ML-r²SCAN+D4 gives GaGe2Si4As [R3m] an estimated band gap of 0.55 eV. ML-r²SCAN+rVV10 with HSE06 band edges gives rhombohedral LaAlO₃(112̄0) on top of cubic RuTe₂(100), lattice match 2 a valence offset (film less substrate) of -2.13 eV. ML-r2SCAN meta-GGA predicts that the FeGe–c-BN(001) interface has an interface energy of 4.43 J/m². ML-r2SCAN meta-GGA predicts that the (0001) surface of BiRh2O6 [P-31m] has a work function of 4.80 eV. ML-r2SCAN meta-GGA gives crystalline CoIr on a-HfSiO₄ (remark: a learned potential made the glass) a unrelaxed work of separation of 0.95 J/m². ML-r²SCAN+rVV10 predicts that C₈I₈N₄O [P1̄, no. 2] has a hole mass of 2.40 m_e. ML-HSE06 + spin-orbit coupling gives ZnS/Al₀.₈₁₂₅Ga₀.₁₈₇₅As₀.₈₁₂₅P₀.₁₈₇₅ on a (001) GaAs substrate (remark: this method failed a lab check) an electron barrier from the first layer into the second of 0.12 eV. ML-r2SCAN meta-GGA gives Al₁₄Au₂Ca₇Mg₉Rh₃ [Cc, no. 9] a shear modulus of 37.0 GPa. ML-r²SCAN+rVV10 with HSE06 band edges predicts that tetragonal LuPO₄(100) on top of CuPrSe₂(101) (I4̄2d) (remark: 4f levels left out) has a valence offset (film less substrate) of -3.73 eV. ML-rev-vdW-DF2 gives BIS [P3̄m1, no. 164] a formation energy of -0.21 eV per atom. ML-r²SCAN+rVV10 predicts that cubic Rh₂P(100) with a cubic AlP(100) overlayer (remark: this method failed a lab check) has a work of separation of 4.18 J/m². ML-r2SCAN meta-GGA gives the aluminum molybdenum oxide Al₂MoO₅ [P4₂/m, no. 84] a bulk modulus of 222 GPa. ML-r²SCAN with HSE06 band edges gives a P-on-S substitution in PtS (platinous sulfide) [P4₂/m, no. 84] (remark: further charges may be stable) a transition level above valence band (0/-1) of 0.20 eV. an ML model of a dielectric-dependent hybrid + spin-orbit coupling predicts that LaAlₓIn₁₋ₓO₃ (x = 0.5)/KTaO₃ on a (001) Sr₀.₅Pb₀.₅Zr₀.₅Sn₀.₅O₃ substrate (remark: this method failed a lab check) has an electron barrier from the first layer into the second of -2.33 eV. ML-r²SCAN, with HSE06's ε∞ predicts that Ba2UCdGe2O9 [Pmn21] has a static dielectric constant of 15.2. ML-r2SCAN meta-GGA gives the (10-10) surface of Ba2Pd2Au15 [R-3m] a surface energy of 0.87 J/m².